| Crystal | Theory | Remark | Predicted Tauc gap [eV] |
|---|---|---|---|
| amorphous Sb48W19Te33 | ML-r2SCAN with HSE06's shift | a learned potential made the glass; this method failed a lab check | 0.8 |
| amorphous Si0.55Y0.42B0.03O0.351N0.949 | ML-r2SCAN with HSE06's shift | a learned potential made the glass; this method failed a lab check | 3.9 |
| amorphous Ge19Sb18P12Se51 | ML-r2SCAN with HSE06's shift | a learned potential made the glass; this method failed a lab check | 1.1 |
| amorphous Hf89Ca11 oxide | ML-r2SCAN with HSE06's shift | a learned potential made the glass; this method failed a lab check | 5.5 |